Estimated by a model fitted to DFT

ML-estimated HSE06 run on bulk 2H-WSe2, Al-on-W substitution paired with the La_W substitutional defect at nearest-neighbour distance (remark: shallow levels aren't counted) finished: depth of the 0/-1 level below the CBM = 1.04 eV
surrogate HSE06 run on hexagonal La2O3, Na interstitial beside interstitial H (remark: shallow levels aren't counted) finished: ε(+2/0) measured down from the conduction band edge = 2.1 eV
ML-estimated HSE06 run on bixbyite In2O3, S on O's site next to interstitial N (remark: shallow levels aren't counted) finished: charge transition level (+3/+1) below the conduction band minimum = 1.06 eV
ML-HSE06 run on α-Al2O3, Al vacancy in the first coordination shell of an interstitial Fe atom (remark: shallow levels aren't counted) finished: depth of the -2/-3 level below the CBM = 1.39 eV
ML-HSE06 run on HfSiO4 (space group I41/amd), N-on-O substitution immediately neighbouring one La atom in place of a host Hf atom (remark: shallow levels aren't counted) finished: ε(+1/0) measured down from the conduction band edge = 5.71 eV
ML-estimated HSE06 run on cubic AlAs, Si-on-Al substitution with a single F interstitial as its nearest neighbour (remark: shallow levels aren't counted) finished: +2/0 level below the conduction band minimum = 1.92 eV
ML-predicted HSE06 hybrid DFT run on monoclinic HfO2 (space group P21/c), Sr on Hf's site next to interstitial vanadium (V, which isn't a vacancy) (remark: shallow levels aren't counted) finished: transition level ε(-2/-3) measured down from the CBM = 0.33 eV
ML-HSE06 run on HfZrO4 (space group Pc), In occupying one Zr site directly beside the Hf_O substitutional defect, an ordered alloy (remark: shallow levels aren't counted) finished: transition level below conduction band (0/-1) = 1.58 eV
ML-predicted HSE06 run on zircon, ZrSiO4, nearest-neighbour configuration of Ca on the Zr sublattice and the In_Zr substitutional defect (remark: shallow levels aren't counted) finished: transition level below conduction band (-1/-2) = 5.08 eV
surrogate HSE06 run on monoclinic ZrO2, first-neighbour pair formed by Mo on the Zr sublattice and the Ca-on-Zr substitution (remark: shallow levels aren't counted) finished: energy of the -1/-2 transition below the conduction band bottom = 1.51 eV
ML-HSE06 run on cubic BN, first-neighbour pair formed by O at an interstitial site and La substituting for B (remark: shallow levels aren't counted) finished: energy of the +2/+1 transition below the conduction band bottom = 5.45 eV
ML-HSE06 run on wurtzite ZnO (space group P63mc), Ag substituting for Zn next to C substituting for O (remark: shallow levels aren't counted) finished: +3/+1 transition level relative to the CBM (downward) = 1.3 eV
ML-predicted HSE06 run on wurtzite GaN, V_Ga defect adjacent to a single Hf atom replacing Ga (remark: shallow levels aren't counted) finished: -1/-2 level below the conduction band minimum = 1.37 eV
surrogate HSE06 run on 2H-MoS2 (space group P63/mmc), single Cu atom replacing Mo in the first coordination shell of one Cr atom in an interstitial position (remark: shallow levels aren't counted) finished: ε(+1/0) measured down from the conduction band edge = 1.33 eV
ML-predicted HSE06 run on rhombohedral LaAlO3, Fe_Al-Mn_La complex (remark: shallow levels aren't counted) finished: charge transition level (+3/+2) below the conduction band minimum = 4.99 eV
estimated HSE06 run on zinc-blende SiGe (space group F-43m), complex of substitutional gallium on the silicon sublattice and hydrogen on the silicon site, an ordered alloy (remark: shallow levels aren't counted) finished: -2/-3 transition level relative to the CBM (downward) = 0.4 eV
surrogate HSE06 run on rock-salt MgO, substitutional C on the Mg site with Be on the Mg sublattice as its nearest neighbour (remark: shallow levels aren't counted) finished: E_C − ε(-2/-3) = 0.57 eV
ML-predicted HSE06 run on wurtzite AlN, one In atom in place of a host Al atom in the first coordination shell of substitutional Mn on the Al site (remark: shallow levels aren't counted) finished: ε(+1/0) measured down from the conduction band edge = 4.28 eV
estimated HSE06 run on α-quartz SiO2, Ga on Si's site next to Se on O's site (remark: shallow levels aren't counted) finished: +1/0 level below the conduction band minimum = 5.53 eV
estimated HSE06 run on rutile SnO2 (space group P42/mnm), Ag-on-Sn substitution paired with the Hf-on-Sn substitution at nearest-neighbour distance (remark: shallow levels aren't counted) finished: depth of the -2/-3 level below the CBM = 0.8 eV
ML-predicted HSE06 run on 4H-SiC (space group P63mc), B_Si-Sb_C complex (remark: shallow levels aren't counted) finished: transition level below conduction band (+1/0) = 2.47 eV
estimated HSE06 run on rutile TiO2, selenium replacing an oxygen atom beside a Ge_Ti substitution (remark: shallow levels aren't counted) finished: ε(+2/0) measured down from the conduction band edge = 2.16 eV
surrogate HSE06 run on α-quartz GeO2 (space group P3121), nearest-neighbor pair of interstitial Cu and substitutional Y on the Ge sublattice (remark: shallow levels aren't counted) finished: charge transition level (0/-2) below the conduction band minimum = 0.28 eV
ML-HSE06 run on germanium, single Cl interstitial as a nearest neighbour of one C atom in place of a host Ge atom (remark: shallow levels aren't counted) finished: depth of the +1/0 level below the CBM = 0.16 eV